Estimates from a network trained on simulations for materials that may not exist (not first-principles results):

We ran ML-r2SCAN+rVV10 on C<sub>11</sub>H<sub>18</sub>Br<sub>4</sub>O<sub>5</sub>SZn [P-1, no. 2] and found that its formation energy is -0.4 eV per atom.